# A fitted model's guesses for known or invented materials (not simulated directly)

Formula	Space group	System	Theory	Remark	Result
La<sub>2</sub>TeS<sub>2</sub>	P-43n	for T = 300 K	ML-r2SCAN+rVV10	-	κ<sub>L</sub> (isotopically pure) 2.62 W/m·K
a-Si<sub>0.63</sub>B<sub>0.17</sub>Sr<sub>0.15</sub>Al<sub>0.05</sub>O<sub>1.74</sub>	-	-	ML-r2SCAN+rVV10	a learned potential made the glass	volumetric mass density 2.61 g/cm^3
BaSc2O4	F222	Cl on O's site	ML-hybrid DFT (HSE06)	further charges may be stable	E(+/0) - E<sub>VBM</sub> 4.52 eV
V<sub>4</sub>Ge<sub>2</sub>C	Pbam	-	ML-DFT (r2SCAN)	-	bare plasma frequency ω<sub>pl</sub> 2.78 eV
amorphous Co<sub>0.82</sub>Si<sub>0.1</sub>P<sub>0.08</sub> alloy	-	-	ML-DFT (r2SCAN)	a learned potential made the glass	formation energy per atom -0.05 eV atom⁻¹
BaCuCrF<sub>7</sub>	P3m1	-	ML-r2SCAN+U and HSE06	-	static dielectric constant ε<sub>0</sub> 9.3
N<sub>2</sub>Fe<sub>4</sub>BSi	P4/mmm	-	ML-r2SCAN+rVV10, quasi-harmonic to first order	-	average linear CTE at room temperature (r2SCAN) 8.7 ppm/K
GaAs0.3125Sb0.6875/In0.3125Al0.375Ga0.3125As0.8125P0.1875 on In0.25Al0.75As(001)	-	-	ML-HSE06 with spin–orbit coupling	this method failed a lab check	conduction band offset of In<sub>0.3125</sub>Al<sub>0.375</sub>Ga<sub>0.3125</sub>As<sub>0.8125</sub>P<sub>0.1875</sub> with respect to GaAs<sub>0.3125</sub>Sb<sub>0.6875</sub> -0.12 eV
cubic Rb<sub>2</sub>Te(111)/SiO<sub>2</sub>(101) [P4<sub>1</sub>2<sub>1</sub>2] heterojunction	-	-	ML-r2SCAN+rVV10 with HSE06 band edges	-	valence band offset of Rb<sub>2</sub>Te with respect to SiO<sub>2</sub> 4.74 eV
amorphous Fe75B21Ni4	-	-	ML-DFT (r2SCAN)	a learned potential made the glass; the modulus is about 15% above a fully relaxed glass's	E-modulus 176 GPa
interface of Zn<sub>0.4375</sub>Cd<sub>0.5625</sub>Se with In<sub>0.5</sub>Al<sub>0.5</sub>P, strained to Si<sub>0.125</sub>Ge<sub>0.875</sub> (001)	-	-	ML-HSE06 with spin–orbit coupling	this method failed a lab check	valence band offset of Zn<sub>0.4375</sub>Cd<sub>0.5625</sub>Se with respect to In<sub>0.5</sub>Al<sub>0.5</sub>P 0.01 eV
KGa<sub>13</sub>Te<sub>20</sub>	R3	temperature: 300	ML-r2SCAN+rVV10	-	isotopically pure average lattice thermal conductivity at room temperature (r2SCAN, BTE) 0.72 W/m·K